Crystal	Space group	Method	Estimated band-gap energy [eV]
Cs3Sb2WCl9	P3	ML-HSE06	1.61
Ag8Ga7SbSe8S8	P1	ML-HSEsol	1.69
Al21Ga3As16P8	P1	ML-HSE06	2.15
TiV2O4	Cmmm	ML-GW (G0W0@r²SCAN)	1.04
Ca₂SrSb₂	No. 164	ML-HSE06 with spin-orbit coupling	1.60
Mo₃Se₂S₄	No. 187	ML-HSE06	1.08
Sr₁₅SnC₁₆N₃₂	No. 160	ML-GW (G0W0@HSE06)	5.37
Ni₂YSr₃O₈	No. 38	ML-HSE06	0.00
CrLi₃O₄F	No. 129	ML-HSE06	4.03
W₃Ru₄Se₃S₁₂O₁₂	No. 3	ML-HSE06	1.84
YLa₄C₄	No. 12	ML-HSE06	0.00
Fr2CeCu3F12	R-3m	ML-HSE06	3.57
Zr₂Ba₃Se₇	No. 12	ML-HSE06	0.94
ordered ZnSe₀.₂₅S₀.₇₅	No. 215	ML-HSE06	3.03
NiOsO3(OH)	P-1	ML-HSE06	1.44
HSO₃Cl	No. 19	ML-HSE06	6.70
Al₃SnTe₅	No. 10	ML-HSE06	1.23
Bi₂Se₂S	No. 62	ML-HSE06	1.53
AgGeAsS	R3m	ML-HSE06+D3	0.31
CrNiSe₄	No. 129	ML-HSE06	0.00
PtBa₂I₂	No. 166	ML-HSE06	2.61
Y8O3Br4	C2/m	ML-HSE06	0.00
MnTi4(AsO4)6	R-3	ML-HSE06	4.45
Ba4Mg12Ge4Se2S19	Cmc21	ML-HSE06	1.88
Na4Ge4Bi3SbS12	P21/m	ML-DD-r²SCANH with spin-orbit coupling	1.66
MoK₄O₅	No. 79	ML-HSE06	4.22
Cd2AuInTe4	Pmn21	ML-HSE06	0.92
K2U3S6	C2/m	ML-HSE06	0.00
Ba3Ge2S2	I-4m2	ML-HSE06+D3	1.10
CeLi₂Cs₂S₄	No. 12	ML-HSE06	2.27
BiHf₄Se₅	No. 12	ML-HSE06	0.00
Hf₂InGeTe₂	No. 194	ML-HSE06	0.00